Surrogate-model predictions

{"formula": "fluorite CeO2", "case": "Y_Ce substitutional defect and substitutional P on the O site side by side", "xc": "surrogate HSE06", "remark": "shallow levels aren't counted", "+6/+4 level relative to the VBM [eV]": 1.37}
{"formula": "bixbyite In2O3", "case": "interstitial Be next to interstitial H", "xc": "ML-estimated HSE06", "remark": "shallow levels aren't counted", "ε(+3/+1) referenced to the valence band edge [eV]": 2.42}
{"formula": "diamond cubic Si", "sg": "Fd-3m", "case": "Cl_i-K_i pair", "xc": "estimated HSE06", "binding energy with pair and constituents neutral [eV]": 0.57}
{"formula": "SnO", "sg": "P4/nmm", "case": "La in interstitial configuration carrying total charge +3, tetragonal", "xc": "estimated HSE06", "migration barrier [eV]": 1.25}
{"formula": "orthorhombic YF3", "case": "Pd on interstitial sites [+3]", "xc": "surrogate r2SCAN", "migration enthalpy [eV]": 2.02}
{"formula": "2H-WS2", "sg": "P63/mmc", "case": "Re on W's site next to Se on S's site", "xc": "ML-estimated HSE06", "binding energy (positive if they attract) (Fermi level at the valence band's top) [eV]": -0.11}
{"formula": "cubic BN", "case": "Mo_B-O_N pair", "xc": "ML-HSE06", "remark": "shallow levels aren't counted", "transition level above valence band (+3/+2) [eV]": 0.9}
{"formula": "anatase TiO2", "case": "Hf_Ti-O_i complex", "xc": "ML-HSE06", "Fermi-level-dependent binding energy at the conduction band's bottom [eV]": 0.18}
{"formula": "4H-SiC", "case": "Te on Si's site next to interstitial N", "xc": "ML-HSE06", "stabilization energy of the pair in Te_Si(+2) + N_i(-1) → Te_Si–N_i(+1) [eV]": 1.41}
{"formula": "MgO", "case": "As in interstitial configuration carrying total charge +5, rock-salt", "xc": "surrogate HSE06", "migration barrier [eV]": 2.92}
{"formula": "α-Al2O3", "sg": "R-3c", "case": "Fe interstitial paired with a K interstitial", "xc": "surrogate HSE06", "binding energy associated with Fe_i(+3) + K_i(+1) → Fe_i–K_i(+4) [eV]": -0.94}
{"formula": "HfSiO4", "sg": "I41/amd", "case": "first-neighbour pair formed by Be occupying one Si site and a single Fe interstitial", "xc": "ML-HSE06", "remark": "shallow levels aren't counted", "(+1/0) level measured from the valence band maximum [eV]": 2.36}